Estimated by a model fitted to DFT

[ML-r2SCAN+rVV10] fluorite-type nickel disilicide (111)/orthorhombic AuSn4(001) interface: work of separation W_sep = 1.43 J/m²